Estimates, from a fitted model

# ML-estimated refractive index n; ML-estimated highest optical phonon frequency [cm-1]; ML-estimated ion-clamped dielectric constant
Rb₂CuI₄(H₂O)₂ 1.83 2200 3.27
Ni₀.₉₂Mg₁.₀₈SiO₄ 1.76 950 3.05
NaLaSi2O6 1.68 1100 2.85
lithium chlorate (LiClO₃) 1.56 1000 2.49
Sb₂Te₀.₆Se₂.₄ 5.03 190 32.2
Pb0.591Cd0.277Ca0.0079Sr0.1241F2 1.70 400 2.91
Sc₀.₀₄Mn₀.₉₈Fe₀.₀₀₈₅Cu₀.₀₀₁₅Sn₀.₉₇B₂O₆ 1.84 1300 3.33
BeSiAs₂ (#122) 3.16 550 9.4
Na₀.₈Li₀.₂AlSi 4.04 430 12.9
KBPb₂O₆ 2.09 1000 4.02
Ce₂EuB₄P₂O₁₅ 1.72 1400 2.91
HgC₂As₂ 2.57 1300 6.2
KAl(GeO₃)₂ 1.68 970 2.81
K₂COsCl₅O 1.70 1300 3.03
Ba₃Fe₂Ge₃O₁₂ 1.83 870 3.33
Cu₂SiO₄ 2.02 950 3.89
K2Ca7SiMo4O18 1.96 910 3.86
Ba₂Y(BSe₃)₂Cl 2.31 820 5.01
Mg₀.₉₇Al₀.₃Ga₁.₆₈O₄ 1.82 740 3.23
VH4S3Br 2.10 2200 4.26
Zr3Mn2Te6O20 2.02 820 4.17
CsTlO₂ 2.22 470 4.59
Ge₃H₂O₇ 1.76 2000 3.12
ZrPH3CO3 1.82 2900 3.30